## In10Sn3Bi7TeAs2 (space group R-3m)
ML-r2SCAN+rVV10 results
ratio of absorption cross-section to particle volume for a small sphere suspended in water at wavelengths of 700 to 1350 nm: 2.59 μm²/μm³